Learned estimates of DFT results for materials that may not exist:

Formula; Method; Remark; EWF [eV]
crystalline TaHfC2 on a HfO2 substrate; ML-DFT-r2SCAN; "a learned potential made the glass; this method failed a lab check"; 3.88
La on an Al2O3 substrate; ML-DFT-r2SCAN; "a learned potential made the glass; this method failed a lab check"; 3.46
MoGa on a HfO2 substrate; ML-DFT-r2SCAN; "a learned potential made the glass; this method failed a lab check"; 3.98
crystalline ZrPd on a HfSiO4 substrate; ML-DFT-r2SCAN; "a learned potential made the glass; this method failed a lab check"; 4.02
largely disordered RuZr on an Al2O3 substrate; ML-DFT-r2SCAN; "a learned potential made the glass; this method failed a lab check"; 3.69
FeIn on a HfO2 substrate; ML-DFT-r2SCAN; "a learned potential made the glass; this method failed a lab check"; 4.06
crystalline WGa on a HfSiO4 substrate, with 2 interfacial O atoms per nm²; ML-DFT-r2SCAN; "a learned potential made the glass; this method failed a lab check"; 4.66
crystalline YInN2 on amorphous Al2O3; ML-DFT-r2SCAN; "a learned potential made the glass; this method failed a lab check"; 3.92
largely disordered ScTa on an Al2O3 substrate; ML-DFT-r2SCAN; "a learned potential made the glass; this method failed a lab check"; 3.47
GaRu on an Al2O3 substrate; ML-DFT-r2SCAN; "a learned potential made the glass; this method failed a lab check"; 4.03
crystalline TiZrN2 on amorphous Al2O3; ML-DFT-r2SCAN; "a learned potential made the glass; this method failed a lab check"; 3.21
Sr3Pb on a HfO2 substrate; ML-DFT-r2SCAN; "a learned potential made the glass; this method failed a lab check"; 3.21
Mo3Ca on an Al2O3 substrate, with 2 interfacial O atoms per nm²; ML-DFT-r2SCAN; "a learned potential made the glass; this method failed a lab check"; 3.33
Nb3Lu on a SiO2 substrate; ML-DFT-r2SCAN; "a learned potential made the glass; this method failed a lab check"; 3.46
Mo3Cd on a ZrO2 substrate; ML-DFT-r2SCAN; "a learned potential made the glass; this method failed a lab check"; 3.95
Os on a HfSiO4 substrate; ML-DFT-r2SCAN; "a learned potential made the glass; this method failed a lab check"; 4.71
crystalline RuBe on a ZrO2 substrate, with 7 interfacial O atoms per nm²; ML-DFT-r2SCAN; "a learned potential made the glass; this method failed a lab check"; 4.49
CaW on a HfO2 substrate; ML-DFT-r2SCAN; "a learned potential made the glass; this method failed a lab check"; 3.27
Ru3Fe on amorphous SiO2; ML-DFT-r2SCAN; "a learned potential made the glass; this method failed a lab check"; 4.47
crystalline Ti3ScN4 on a ZrO2 substrate; ML-DFT-r2SCAN; "a learned potential made the glass; this method failed a lab check"; 3.63
Rh3W on a ZrO2 substrate; ML-DFT-r2SCAN; "a learned potential made the glass; this method failed a lab check"; 4.51
crystalline ScN on a HfSiO4 substrate, with 7 interfacial O atoms per nm²; ML-DFT-r2SCAN; "a learned potential made the glass; this method failed a lab check"; 4.29
Mn3Hf on a SiO2 substrate; ML-DFT-r2SCAN; "a learned potential made the glass; this method failed a lab check"; 3.90
ZrTa on a ZrO2 substrate; ML-DFT-r2SCAN; "a learned potential made the glass; this method failed a lab check"; 3.75
crystalline MoScN2 on a ZrO2 substrate; ML-DFT-r2SCAN; "a learned potential made the glass; this method failed a lab check"; 3.66
crystalline YAl on a HfO2 substrate; ML-DFT-r2SCAN; "a learned potential made the glass; this method failed a lab check"; 3.36
Lu3Ti on a SiO2 substrate; ML-DFT-r2SCAN; "a learned potential made the glass; this method failed a lab check"; 3.30
W3Nb on a HfO2 substrate, with 2 interfacial O atoms per nm²; ML-DFT-r2SCAN; "a learned potential made the glass; this method failed a lab check"; 3.97
crystalline N3Ir on a HfO2 substrate; ML-DFT-r2SCAN; "a learned potential made the glass; this method failed a lab check"; 4.48
RuZr on an Al2O3 substrate, with 4.5 interfacial O atoms per nm²; ML-DFT-r2SCAN; "a learned potential made the glass; this method failed a lab check"; 3.98
crystalline Nb3HfN4 on a HfO2 substrate; ML-DFT-r2SCAN; "a learned potential made the glass; this method failed a lab check"; 3.73
Y3Mo on a HfO2 substrate; ML-DFT-r2SCAN; "a learned potential made the glass; this method failed a lab check"; 3.28